{"formula": "Rh4IrIn5", "sg": "P4/mmm", "case": "(001) surface", "xc": "ML-RPBE", "adsorption energy of N by RPBE [eV]": 1.02}
{"formula": "CaFeB4", "sg": "P-31c", "case": "(10-11) surface", "xc": "ML-RPBE", "adsorption energy of OH by RPBE [eV]": -1.41}